A fitted model's guesses for possibly hypothetical materials (not simulated directly):

Be2C [Fm-3m], Si on C's site, in the growth that favours it most by ML-r2SCAN with HSE06 band edges (remark: further charges may be stable) -> formation energy with the Fermi level at midgap 4.77 eV